{"compound": "FeGa2Ge", "space_group": "P4_2nm", "method": "ML-r²SCAN", "Debye temperature T_D [K]": 373}
{"compound": "Nd(TeO3)Cl", "space_group": "Pnma", "system": "(1 0 1)-oriented surface", "method": "ML-r²SCAN", "tensile surface stress τ averaged over in-plane directions [N/m]": 0.58}